ML-DFT (r2SCAN) predicts that HfTiAg4 in P4/mmm has a hydrostatic bulk modulus of 121 GPa.